ML estimates for known or invented materials (not calculations):

ML-r²SCAN with HSE06's shift run on amorphous Ga30Ge25Se45 (remark: a learned potential made the glass; this method failed a lab check) finished: estimated Tauc gap = 1.01 eV
ML-r²SCAN run on Na6Mg5Np3ZnSe15 (P-1, #2) finished: electron effective mass = 13.9 m_e
ML-r²SCAN run on C8AuSe2 (Cm, #8) finished: plasma energy ħω_p = 3.15 eV
ML-r²SCAN+rVV10 with HSE06 band edges run on vanadium(110) bonded to zircon-structured hafnium silicate (101) finished: n-type barrier height = 2.61 eV